ScB2(10−11) (aluminium diboride structure)/Pd(111) interface by ML-r2SCAN+rVV10 (remark: this method failed a lab check) → interfacial cleavage energy 4.1 J m⁻²
NaCl(110) (rock salt structure)/Fe(110) interface by ML-r2SCAN+rVV10 (remark: this method failed a lab check) → interfacial cleavage energy 0.7 J m⁻²
Ni(001) on Ti-ended Ti2SC(0001) (211 MAX structure) by ML-r2SCAN+rVV10 (remark: this method failed a lab check) → interfacial cleavage energy 5.1 J m⁻²
B-terminated ZrB2(0001) (aluminium diboride structure)/Ir(111) interface by ML-r2SCAN+rVV10 (remark: this method failed a lab check) → interfacial cleavage energy 5.0 J m⁻²
Si-terminated La2SiO5(010) (X1 oxyorthosilicate structure)/Ta(110) interface by ML-r2SCAN+rVV10 (remark: this method failed a lab check) → interfacial cleavage energy 1.4 J m⁻²
Al-terminated AlB2(0001) (aluminium diboride structure)/Mo(110) interface by ML-r2SCAN+rVV10 (remark: this method failed a lab check) → interfacial cleavage energy 4.4 J m⁻²
Na2O(110) (antifluorite structure)/Co(0001) interface by ML-r2SCAN+rVV10 (remark: this method failed a lab check) → interfacial cleavage energy 1.2 J m⁻²
Al3Sc(111) on Sr-ended SrHfO3(010) (orthorhombic perovskite structure) by ML-r2SCAN+rVV10 (remark: this method failed a lab check) → interfacial cleavage energy 1.0 J m⁻²